These calculated values have been blurred a little, so none is exact

C on N's site next to Ca on Ga's site in wurtzite GaN [P63mc] was studied in approximate HSE06 (remark: C_N–Ca_Ga(+4) may not be converged; the host may rearrange around C_N(+3)), where its binding energy (positive if they attract) (C_N(+3) + Ca_Ga(+1) → C_N–Ca_Ga(+4)) equals 3.23 eV.